Estimates, from a fitted model

Each compound, then its ML-estimated E_g [eV]
Nb2Tl4Te11 = 0.57
Na1.96Li0.04CaV4O12 = 2.91
CsV0.2W1.8O6 = 2.50
Hf0.95Cu0.05S2 = 1.91
BaLu2O4 = 4.98
Ga7Sb3As4 = 0.78
Ni0.2K0.8Bi5S8 = 0.93
NaVS3 = 1.29
Cu1.83Ag0.17ZnSnS4 = 1.49
Fe2.6Ga0.4O4 = 1.78
KZn2AlTe4 = 2.12
Ba0.04Ca0.96S = 4.46
Rb1.7Na0.3Se [Fm-3m, #225] = 2.39
AgGa0.31In0.69Se2 = 1.42
RbBiTe2 = 0.58
Cl0.01Br0.99 = 2.07
Ni0.98As0.02O [P63mc, #186] = 3.74
Mn0.5TePb0.5 = 0.53
Sb3Se2NO11 = 3.72
Sr7Mg3Zn3P2N12 = 2.43
Cs2PbBr3Cl3 = 2.47
Dy0.2Gd1.8FeCrO6 = 1.95
RbNd2AgSe4 = 1.75
CdIn4As4Se = 0.50
WS1.3O0.7 = 1.89
Ge0.05Ba0.95Ag2SnSe4 = 1.38
LiTePbHO5 [P21/m] = 3.35
Rb2NiSnO4 = 2.67
NaGaTe4 [P4/nbm] = 1.06
Ca2Ta4Cd6Sb3N17 = 2.14
Ca2SI2O11 = 4.38
BaScAgTe3 = 1.10